These calculated values have been blurred a little, so none is exact.

The approximate r2SCAN+rVV10 with HSE06 band edges result for the conduction band offset Ec(AlN) − Ec(Cu₂HgSiS₄) of the hexagonal AlN (101̄0)/wurtzite-stannite Cu₂HgSiS₄ (110) heterointerface is about 1.77 eV.
The (0/1-) CTL above the VBM that approximate DFT (r2SCAN) assigns to the (Si_As + Zn_Ga) complex in GaAs (gallium(III) arsenide) is 0.8 eV.
We report the approximate hybrid DFT (HSE06) association energy (positive = bound) for neutral defects for F on O's site next to O on N's site in Si2N2O (Cmc21) (remark: the host may rearrange around F_O(0)) as 3.71 eV.
Turning to Cl as an interstitial at the interface of Ge on Si(111) (1.95×10¹⁴ per cm²) (remark: another sort of site lies lower), the approximate DFT (r2SCAN) partitioning energy (bulk Ge minus bulk Si) amounts to -0.3 eV.
We consider the hexagonal CdSe (112̄0)/polar orthorhombic ZrO₂ (100) heterointerface, for which the approximate r2SCAN+rVV10 with HSE06 band edges valence band offset Ev(CdSe) − Ev(ZrO₂) is about 2.06 eV.
According to approximate DFT (r2SCAN), the Em (3D, upper bound) for diffusion of interstitial Be in SnO (stannous oxide) (P4/nmm, tetragonal, tetragonal, q = +2) equals 2.11 eV.
For Mg on Si's site next to O on N's site in β-Si3N4 (P63/m), the association energy (positive = bound) for Mg_Si (q = -2) + O_N (q = +1) -> (Mg_Si-O_N) (q = -1) expected from approximate hybrid DFT (HSE06) is about 3.09 eV.
Q: What is the approximate hybrid DFT (HSE06) metastable (2+/1+) CTL below the CBM for the (P_Si + Fᵢ) complex in zincblende Si₀.₅Ge₀.₅ (F4̄3m, cubic, alloy in an ordered configuration) (remark: P_Si–F_i(+2) can rearrange into a lower defect)? A: about 0.9 eV.
What does approximate hybrid DFT (HSE06) give for the association energy (positive = bound) for neutral defects of the (Vac_O + Vac_O) complex in zircon-type hafnium orthosilicate? 0.34 eV.
If approximate hybrid DFT (HSE06) is used for the (Na_Zn + Hᵢ) complex in cubic zinc(II) sulfide, the resulting (0/2-) CTL below the CBM is 0.15 eV.
We consider the amorphous ZrO₂–crystalline Hf₃NbN₄ interface (remark: a learned potential made the glass), for which the approximate DFT (r2SCAN) work of adhesion Wad for rigid separation is about 2.91 J m-2.
Modelling Si on Ge's site next to interstitial Li in diamond-cubic Ge (Fd-3m) with approximate hybrid DFT (HSE06), one finds that the association energy (positive = bound) for neutral defects is about -0.6 eV.
